Approximate values from a learned model for real and hypothetical materials (not simulated directly)

According to ML-r2SCAN+rVV10, orthorhombic Cs2MgGeS4 (space group Fddd, No. 70) has a m_e* of 0.96 m_e.
At the ML-r²SCAN level, cubic VZnAl2Cl6 (space group Fm-3m, No. 225) shows a m_e* of 0.80 m_e.
According to ML-r2SCAN+U+rVV10, orthorhombic Ce2MnIn2CoCl12 (space group C2221, No. 20) has a m_e* of 35 m_e.
According to ML-r²SCAN, BaSn(PO4)2 (space group P-3m1) has a m_e* of 0.62 m_e.
At the ML-r2SCAN+U+rVV10 level, triclinic Rb2Cu2NiF6 (space group P-1, No. 2) shows a m_e* of 0.90 m_e.
According to ML-r2SCAN+rVV10, ZnGa4As4S (space group R3m) has a m_e* of 0.084 m_e.
At the ML-r²SCAN level, cubic KLaAlNbO6 (space group F-43m, No. 216) shows a m_e* of 1.52 m_e.
According to ML-r²SCAN, Cu2Pt3O8 (space group C2/m) has a m_e* of 5.3 m_e.